Neural-network predictions for known or invented materials:

ML-HSE06 hybrid DFT gives CaGa2O4 in P63 a predicted band gap of 4.8 eV. ML-HSE06 hybrid DFT gives BaGd12ZrTe3O26 in R-3m a predicted band gap of 2.1 eV. ML-HSE06 hybrid DFT predicts that monoclinic LaBiMoO6 in P2_1 has a predicted band gap of 3.8 eV. ML-HSE06 hybrid DFT gives monoclinic Cs7Cr7Ga7Ni4F43 in C2/c a predicted band gap of 1.4 eV. ML-HSEsol gives monoclinic Na7Cd4CuI16 in Pm a predicted band gap of 3.0 eV. ML-HSE06 hybrid DFT gives KSnF3 in P-1 a predicted band gap of 4.3 eV. ML-HSEsol gives monoclinic HfZrN2ICl in Pm a predicted band gap of 2.4 eV. ML-HSE06 hybrid DFT gives orthorhombic AsLaCuTe3 in Pnma a predicted band gap of 0.0 eV. ML-HSE06 hybrid DFT predicts that TmMn2MoSO11 in P21/c (remark: 4f levels left out) has a predicted band gap of 2.9 eV. ML-HSE06 hybrid DFT gives trigonal Tl3In3Sn2I10 in P-31c a predicted band gap of 1.9 eV. ML-HSE06 hybrid DFT predicts that tetragonal YGeTe in I4/mmm has a predicted band gap of 0.0 eV. ML-HSE06 hybrid DFT predicts that monoclinic Ca2Sn2AsP3 in C2 has a predicted band gap of 1.9 eV. ML-HSE06 hybrid DFT gives tetragonal KLiTiF5 in P4/nmm a predicted band gap of 3.5 eV. ML-HSE06 hybrid DFT gives orthorhombic LiZnMgSiO4 in C222_1 a predicted band gap of 2.5 eV. ML-HSE06 hybrid DFT predicts that orthorhombic NaYb(SiO3)2 in Pmc2_1 has a predicted band gap of 4.9 eV. ML-HSEsol gives triclinic ZnWO4 (zinc tungstate) in P1 a predicted band gap of 4.2 eV.